| Formula | Theory | Remark | Material density [g cm⁻³] |
|---|---|---|---|
| non-crystalline Si–Ca–O–N (30.3 at.% Si, 10.1 at.% Ca, 37.6 at.% O and 22.1 at.% N) | ML-r2SCAN+rVV10 | a learned potential made the glass | 2.77 |
| non-crystalline Si19.1P12.2O68.7 | ML-r2SCAN+rVV10 | a learned potential made the glass | 2.35 |
| amorphous Cu56Zr36Si8 | ML-r2SCAN | a learned potential made the glass | 7.40 |
| non-crystalline In24.4B15.6O60 | ML-r2SCAN+rVV10 | a learned potential made the glass | 5.46 |
| a-GaTaSb (atomic ratio Ga:Ta:Sb = 59:14:27) | ML-r2SCAN+rVV10 | a learned potential made the glass | 7.44 |
| non-crystalline Ca19.4Si19Mg2O59.5 | ML-r2SCAN+rVV10 | a learned potential made the glass | 2.82 |
| non-crystalline Zn30.7Ge10.6Na4.6O54.1 | ML-r2SCAN+rVV10 | a learned potential made the glass | 4.96 |
| non-crystalline SiTeSe (atomic ratio Si:Te:Se = 21:68:11) | ML-r2SCAN+rVV10 | a learned potential made the glass | 4.72 |